All values below are estimates from a machine-learned model of what the named method would give, not calculations or measurements. Some random noise has been added.

For the neutral-pair binding energy (positive when the pair is more stable than its separate neutral parts) for a defect pair in GaSb with one Au atom in an interstitial position next to interstitial Mn, the estimated HSE06 value is about 0.4 eV.
Entry for a pair of adjacent defects in zinc-blende BAs comprising an extra C atom between lattice sites and Re substituting for B: estimated HSE06 binding energy (energy released when two neutral defects form a neutral pair) = 2.29 eV.
Estimated r2SCAN puts the segregation energy for an interstitial Pd atom in the interfacial region of Pt3In/Si(001) (remark: an idealized interface) at about -1.5 eV.
The solute segregation energy (energy with the dopant at its preferred interface site less that with it in the semiconductor) that estimated r2SCAN assigns to the C_Si substitutional defect at the buried interface of BaSi (relaxed from COD 2311051)-covered Si(001) (remark: an idealized interface) is -0.4 eV.
The table lists the estimated HSE06 neutral-pair binding energy for an extra Ta atom between lattice sites immediately neighbouring Pt substituting for Al in wurtzite AlN as 5.4 eV.
Q: What is the estimated r2SCAN+rVV10 relaxed film-substrate work of separation for the Cu(111)-on-Ti-ended Ti5Si3(10-11) (Mn5Si3 structure) interface carrying a sheet density of 5.7e14 N atoms per cm² (remark: this method has passed no lab check, and failed one on pairs that react)? A: 2.08 J/m2.
For a film of NiAl(110) on Si-ended CoSi(111) (FeSi structure) with O impurities at 1.1e15 cm⁻² at the interface (remark: not checked against measurements), the work of separation (relaxed separated slabs minus the joined interface, per unit area, with the impurity on its preferred side) at the estimated r2SCAN level of theory is 1.0 J/m2.
[estimated r2SCAN] The bulk-to-interface transfer energy (dopant energy at the best interface site minus that in the semiconductor) for the Zr interstitial located at the SiGe(001)/VSi2 (CrSi2 type) boundary (remark: an idealized interface) is about -3.2 eV.
Density functional theory with estimated HSE06 puts the incremental binding energy (separate cluster and interstitial minus the combined complex, all neutral) for Si containing a single Au interstitial attached to a dopant-vacancy complex of composition Te2V at 3.1 eV.
The estimated HSE06 result for the neutral binding energy (referenced to the two isolated neutral defects, positive if pairing is favoured) of a pair of adjacent defects in In0.5Ga0.5As, with In and Ga in alternate (001) planes (the real alloy is mostly random) comprising Nb at an interstitial site and Te occupying one As site is 0.1 eV.
The defect binding energy (pair and separate parts all uncharged, positive means bound) that estimated HSE06 assigns to one Cr atom in place of a host Si atom and a single vanadium interstitial on neighbouring sites in 3C-SiC is 3.3 eV.
Question: For the Ge_Si substitutional defect with an interstitial Cu atom as its nearest neighbour in 3C-SiC, what is the neutral-pair binding energy in estimated HSE06? Answer: about 0.32 eV.
[estimated r2SCAN] The relaxed work of separation (impurity left on the energetically preferred surface) for Al3Sc(111) on B-ended HfB2(0001) (aluminium diboride structure) with Cr at 5.4 atoms per nm² where the two meet (remark: not checked against measurements) is 3.3 J/m2.
